Output of a DFT surrogate for materials that may not exist (not first-principles results).

1. yttrium pyrosilicate (Y$_2$Si$_2$O$_7$) in P2$_1$/c, No. 14, Cl interstitial defect: an ML model of the study of a defect (r2SCAN, against HSE06's band edges) (remark: further charges may be stable) E$_f$(defect) at E$_F$ = (E$_V$ + E$_C$)/2 for the most favorable chemical potentials 2.30 eV
2. (010) Ag$_2$MgSnSe$_4$ surface in P1, No. 1: ML-r2SCAN meta-GGA surface energy 0.33 J m-2
3. amorphous Si44Al30Sc26 oxide: ML-r2SCAN meta-GGA (remark: a learned potential made the glass) predicted band gap (tail states included) 4.28 eV
4. glassy SiO$_2$–BaO–TiO$_2$ (47 mol% SiO$_2$, 28 mol% BaO, 25 mol% TiO$_2$): ML-r2SCAN with HSE06's shift (remark: a learned potential made the glass; this method failed a lab check) predicted optical band gap (Tauc) 4.55 eV
5. hafnium nitride/O-terminated diamond(111): ML-r2SCAN meta-GGA specific interfacial energy -6.11 J m-2
6. C34H30N2MnO12 in P-1: ML-r2SCAN+rVV10 bulk elastic modulus 21.2 GPa
7. SrSnO3 in Pnma, La on Sr's site, in the growth that favours it most: ML-r2SCAN with HSE06 band edges (remark: further charges may be stable) defect formation enthalpy with the Fermi energy at midgap -1.36 eV
8. KLuW (KLuW$_2$O$_8$) in C2/c, No. 15, (22$\bar{1}$) face, from the bulk band edges: ML-r2SCAN meta-GGA IP 7.69 eV
9. interface between Dy$_{0.7}$Ga$_{0.3}$O$_{1.5}$ and silicon: ML-r2SCAN with hybrid band edges (remark: a learned potential made the glass; this method failed a lab check; 4f levels left out) ΔE$_c$ (Dy$_{0.7}$Ga$_{0.3}$O$_{1.5}$ relative to Si) 1.22 eV
10. glassy WO$_3$–ZrO$_2$–Ta$_2$O$_5$ (72.2 mol% WO$_3$, 24.7 mol% ZrO$_2$, 3.1 mol% Ta$_2$O$_5$): ML-r2SCAN with HSE06's shift (remark: a learned potential made the glass; this method failed a lab check) predicted optical band gap (Tauc) 4.13 eV
11. bismuth oxybromide monolayer in contact with niobium disulfide: ML-r2SCAN+rVV10 with HSE06 band edges (remark: this method failed a lab check) Schottky barrier height for electrons 1.37 eV
12. hafnium monosilicide (210) covered by gold(111): ML-r2SCAN+rVV10 (remark: this method failed a lab check) ideal work of separation 2.63 J m-2